Crystal & Method & Remark & Predicted Tauc band gap [eV] \\
\hline
amorphous Ba$_{0.75}$Al$_{0.25}$O$_{0.47}$N$_{0.44}$ & ML-r2SCAN with HSE06's shift & a learned potential made the glass; this method failed a lab check & 2.5 \\
amorphous La49Al27W24 oxide & ML-r2SCAN with HSE06's shift & a learned potential made the glass; this method failed a lab check & 4.5 \\
amorphous Si34Ge46Te20 & ML-r2SCAN with HSE06's shift & a learned potential made the glass; this method failed a lab check & 0.6 \\
amorphous Ag$_7$Ge$_{24}$S$_{69}$ (at.%) & ML-r2SCAN with HSE06's shift & a learned potential made the glass; this method failed a lab check & 2.0 \\
amorphous Ge$_5$Te$_{13}$Se$_{82}$ (at.%) & ML-r2SCAN with HSE06's shift & a learned potential made the glass; this method failed a lab check & 1.2 \\
amorphous Ge$_{43}$Si$_{34}$Te$_{23}$ (at.%) & ML-r2SCAN with HSE06's shift & a learned potential made the glass; this method failed a lab check & 0.6 \\
amorphous BaO–PbO–Bi$_2$O$_3$ (46.6 mol% BaO, 39.8 mol% PbO, 13.6 mol% Bi$_2$O$_3$) & ML-r2SCAN with HSE06's shift & a learned potential made the glass; this method failed a lab check & 2.7 \\
amorphous Si68Sr21Zr11 oxynitride with 39% N & ML-r2SCAN with HSE06's shift & a learned potential made the glass; this method failed a lab check & 4.1 \\
amorphous Hf45La33Al22 oxide & ML-r2SCAN with HSE06's shift & a learned potential made the glass; this method failed a lab check & 5.6 \\
amorphous BaO–SrO–TiO$_2$ (65 mol% BaO, 31 mol% SrO, 4 mol% TiO$_2$) & ML-r2SCAN with HSE06's shift & a learned potential made the glass; this method failed a lab check & 3.5 \\
amorphous Al62Ge29Zr9 oxide & ML-r2SCAN with HSE06's shift & a learned potential made the glass; this method failed a lab check & 5.0 \\
amorphous La$_2$O$_3$–Ta$_2$O$_5$ (61 mol% La$_2$O$_3$, 39 mol% Ta$_2$O$_5$) & ML-r2SCAN with HSE06's shift & a learned potential made the glass; this method failed a lab check & 5.1 \\